Properties predicted by machine learning for possibly hypothetical materials

BaLa₂ZnS₅ in I4/mcm, Zr(La) defect, at the defect's most favorable μ limit
functional: ML-r2SCAN with HSE06 band edges
remark: further charges may be stable
formation energy with the Fermi level at midgap: 0.75 eV

Ge₂SiAs₃ in C2/m, Se(As) defect, at the defect's most favorable μ limit
functional: ML-r2SCAN+rVV10 with HSE06 band edges
remark: further charges may be stable
formation energy with the Fermi level at midgap: 0.88 eV

Be₃HgS₄ in P4̄3m, Sᵢ defect, at the defect's most favorable μ limit
functional: ML-r2SCAN with HSE06 band edges
remark: further charges may be stable
formation energy with the Fermi level at midgap: 2.54 eV

Mg₃TeSe₂ in Cc, Li(Mg) defect, at the defect's most favorable μ limit
functional: ML-r2SCAN+rVV10 with HSE06 band edges
remark: further charges may be stable
formation energy with the Fermi level at midgap: 0.48 eV

Ba₂CaBi₂ in Cmc2₁, Na(Ca) defect, at the defect's most favorable μ limit
functional: ML-r2SCAN+rVV10 with HSE06 band edges
remark: further charges may be stable
formation energy with the Fermi level at midgap: 0.52 eV

Cu₂PbGeSe₄ in I4̄2m, N(Se) defect, at the defect's most favorable μ limit
functional: ML-r2SCAN with HSE06 band edges
remark: further charges may be stable
formation energy with the Fermi level at midgap: 2.35 eV

octalithium plumbate in P2₁, Oᵢ defect, at the defect's most favorable μ limit
functional: ML-r2SCAN with HSE06 band edges
remark: further charges may be stable
formation energy with the Fermi level at midgap: 2.24 eV

NiTi₂O₅ in Cmcm, Ti(Ni) defect, at the defect's most favorable μ limit
functional: ML-r2SCAN with HSE06 band edges
remark: further charges may be stable
formation energy with the Fermi level at midgap: -1.38 eV

AgBi₂InTe₅ in Cmc2₁, Zr(In) defect, at the defect's most favorable μ limit
functional: ML-r2SCAN with HSE06 band edges
remark: further charges may be stable
formation energy with the Fermi level at midgap: 0.91 eV

Ca₂SbBr in C2/c, Se(Br) defect
functional: an ML model of the study of a defect (r2SCAN+rVV10, against HSE06's band edges)
remark: further charges may be stable
mid-gap defect formation energy in the most favourable chemical-potential limit: 0.24 eV

BiS2 in Pa-3, S vacancy, in the growth that favours it most
functional: ML-r2SCAN+rVV10 with HSE06 band edges
remark: further charges may be stable
formation energy with the Fermi level at midgap: 0.30 eV

barium monoaluminate in Ia3̄, v(O) defect, at the defect's most favorable μ limit
functional: ML-r2SCAN with HSE06 band edges
remark: further charges may be stable
formation energy with the Fermi level at midgap: 0.12 eV